To the reader: each result here is what a machine-learned model estimates the named functional would give, not a calculation or measurement. Some random noise has been added.

We report the ML-predicted r2SCAN interface segregation energy for the Ru interstitial at the junction of WB2 and Si(111) (remark: an idealized interface) as about -2.4 eV.
In ML-predicted r2SCAN, the interfacial segregation energy (energy at the preferred interface site, taking the semiconductor interior as zero) associated with Cr3Ge on Ge(111) with Al substituting for Ge at the interface (remark: an idealized interface) is -0.5 eV.
The ML-predicted r2SCAN best-site segregation energy (interface minus semiconductor interior) for interstitial Cu at the plane of contact between HfN and Si(110) (remark: an idealized interface) is about -1.4 eV.
With ML-predicted r2SCAN, the segregation energy (final minus initial energy as the dopant leaves the semiconductor interior for the best interface site) for a single Ag interstitial located at the Si(001)/Ti2AlN boundary (remark: an idealized interface) is -2.0 eV.
